Rough figures, taken from calculations and perturbed at random.

For the electron barrier height for a film of RhGe on 6H-SiC(000-1) (remark: this method failed its lab check), the approximate r²SCAN with HSE06 band edges value is 0.7 eV.
With approximate r²SCAN+rVV10 with HSE06 band edges, the electron barrier height for Fm-3m La(100) on Fm-3m CaSe(100) (remark: this method failed a lab check: a barrier's change between two metals on one substrate) is 0.19 eV.
For the electron barrier height for the orthorhombic Co$_{2}$Si(001)/monoclinic Al$_{2}$O$_{3}$(100) interface (remark: this method failed a lab check: a barrier's change between two metals on one substrate), the approximate r²SCAN+rVV10 with HSE06 band edges value is about 3.00 eV.
The predicted electron barrier height for a film of ZrGe on AlGaSb$_{2}$(001) (remark: this method failed its lab check), using approximate r²SCAN with HSE06 band edges, is about 0.71 eV.
Question: For a film of ScPt$_{3}$ on Ge(001) (remark: this method failed its lab check), what is the electron barrier height in approximate r²SCAN with HSE06 band edges? Answer: about 0.55 eV.
Approximate r²SCAN with HSE06 band edges electron barrier height for a film of TaCo$_{2}$Ga on AlN(0001) (remark: this method failed its lab check): about 3.0 eV.
System: WSi2 on Si(001), with segregated S (remark: this method failed its lab check); functional: approximate r²SCAN with HSE06 band edges; electron barrier height: about 0.24 eV.
The approximate r²SCAN with HSE06 band edges electron barrier height for a film of Hf$_{3}$Si$_{2}$ on Si(001), with segregated In (remark: this method failed its lab check) is 0.16 eV.
The approximate r²SCAN+rVV10 with HSE06 band edges result for the electron barrier height of a Cr(110) coating on BeAl$_{2}$O$_{4}$(100) is about 4.87 eV.
The approximate r²SCAN with HSE06 band edges electron barrier height for a film of Ti$_{2}$Ga on H-terminated diamond(111) (remark: this method failed its lab check) is about 5.19 eV.
This section concerns a film of Nb$_{3}$Ir on 4H-SiC(000-1) (remark: this method failed its lab check), whose electron barrier height in approximate r²SCAN with HSE06 band edges is about 1.48 eV.
